Rough figures, taken from calculations and perturbed at random

When a single H interstitial as a nearest neighbour of the Ca-on-Hf substitution in monoclinic HfO2 is calculated with approximate HSE06 (remark: the host may rearrange around Ca_Hf–H_i(+2); the host may rearrange around Ca_Hf–H_i(+1)), the E_C − ε(+2/+1) is 5.23 eV.
When C substituting for O with the Y-on-Al substitution as its nearest neighbour in α-Al2O3 is calculated with approximate HSE06 (remark: the host may rearrange around C_O–Y_Al(+2)), the +3/+2 ionization level above the VBM is 2.67 eV.